Surrogate-model predictions

[ML-HSE06 hybrid DFT] α-quartz SiO2, C_{i}-K_{Si}: E_b (energy released on pairing) for (K_{Si}-C_{i})^{•} from K_{Si}′ + C_{i}^{••} = 5.35 eV
[ML-estimated HSE06 hybrid DFT] monoclinic ordered Hf0.5Zr0.5O2 [Pc], Ta_{Zr}-F_{O}, atomically ordered alloy: E_b (energy released on pairing) for (F_{O}-Ta_{Zr})^{×} from F_{O}^{•} + Ta_{Zr}′ = 0.22 eV
[estimated HSE06 hybrid DFT] 4H-SiC [P63mc], Mg on Si's site next to interstitial Li: E_b (energy released on pairing) for neutral defects = 3.62 eV
[estimated HSE06 hybrid DFT] anatase TiO2, C_{i}-F_{O}: E_b (energy released on pairing) for (F_{O}-C_{i})^{•••} from F_{O}^{•} + C_{i}^{••} = 0.02 eV
[estimated HSE06 hybrid DFT] cubic BAs, La_{B}-B_{As}: E_b (energy released on pairing) for (B_{As}-La_{B})′′ from B_{As}′′ + La_{B}^{×} = 0.9 eV
[ML-HSE06 hybrid DFT] zinc blende InP [F-43m], Cl_{P}-C_{P}: E_b (energy released on pairing) for (C_{P}-Cl_{P})^{•} from C_{P}′ + Cl_{P}^{••} = 0.6 eV
[surrogate HSE06 hybrid DFT] wurtzite AlN [P63mc], Hf on Al's site next to In on Al's site: E_b (energy released on pairing) for (Hf_{Al}-In_{Al})′ from Hf_{Al}′ + In_{Al}^{×} = 0.45 eV
[ML-estimated HSE06 hybrid DFT] c-Si, Mn_{i}-Se_{Si}: E_b (energy released on pairing) for neutral defects = 1.05 eV